Surrogate-model predictions

## silicon, one Si atom in an interstitial position in the first coordination shell of substitutional N on the Si site
ML-predicted HSE06 results
binding energy (positive if they attract) (N_Si(0) + Si_i(+1) → N_Si–Si_i(+1)): 3.59 eV

## cubic In2O3, nearest-neighbor pair of P in place of one In atom and a Mo_In substitution
ML-estimated HSE06 results
binding energy (positive if they attract) (Mo_In(+1) + P_In(+1) → Mo_In–P_In(+2)): 0.49 eV

## 4H-SiC (space group P63mc), Au in place of one Si atom next to Re replacing a C atom
surrogate HSE06 results
neutral complex dissociation energy: 5.24 eV

## α-quartz SiO2, Sb substituting for Si and the Ga_Si substitutional defect on neighbouring sites
ML-HSE06 results
E_B (neutral): 4.59 eV